Estimates, from a fitted model

Columns: ML-estimated highest optical phonon frequency [THz]; ML-estimated coefficient of linear thermal expansion [10⁻⁶/K]; ML-estimated thermal conductivity [W/(m K)]; ML-estimated atomic volume [Å^3]
F6FeMg2 is 17 11.7 4.1 11.36
ClHg3Se is 7.4 32.8 0.40 27.4
Ag2Ga2Mo5S22W2 is 16 10.5 4.1 20.0
K0.98Ca0.01Mn0.02Zn0.01FeS1.99 is 12 20.9 3.3 24.8
CrNaP2Se6 is 16 17.5 1.7 24.4
PtPS3 (C2/m) is 18 14.5 6.0 21.7
CdCl2O6 is 32 34.5 1.6 15.20
Y2Ni2C3 is 30 9.5 13 13.25
Sm2Sc4SnO11 is 22 8.5 2.1 12.33
RbCdCBr0.1O3F0.9 (No. 187) is 44 16.8 1.7 15.28
LiZnCl3 (Pm-3m) is 9.7 29.0 1.2 20.3
F6InNaRb2 is 15 26.8 2.1 16.25
As2MnSe7 is 9.3 16.9 1.6 25.7
FeO7VW is 30 2.4 2.4 14.24
Ca2O17V6 is 30 9.4 2.8 13.06
HgNi2S4 is 12 12.8 2.6 17.39